Estimates, from a fitted model

ML-estimated C_11 [gigapascals]
ordered K0.5Cs0.5Cl [Fm-3m] = 37
Co2O = 220
Ni0.8Ru0.2 = 290
Pb3Fe2(SiO4)3 = 160
AlPb = 68
Sn0.7965Ge0.1991Te = 78
CaHg(CO3)2 = 160
BaZn2Ge6Sb10 = 80
CoSb2Pb3O9 = 160